Predictions of a model fitted to DFT:

Calculations on LiTlI4 (space group I-4) with ML-r2SCAN+rVV10 shifted to the HSE06 gap yield a RI (long-wavelength limit) of 2.24.
Calculations on the interface of GaAs1−xSbx (x = 0.9375) with InxAl1−xSb (x = 0.4375) (substrate: In0.3125Al0.6875As(110)) with ML-HSE06+SOC yield a predicted E_g(GaAs0.0625Sb0.9375) of 0.497 eV.
With ML-r²SCAN, we obtain for Ir2HfGe (space group Cmcm) an absorptive part of the interband relative permittivity at 2 eV of 18.8.
With ML-r²SCAN, we obtain for Gd2Si2O7 (space group P4_12_12) (temperature: 300 K) a ρc_v of 2.26 MJ/(m³ K).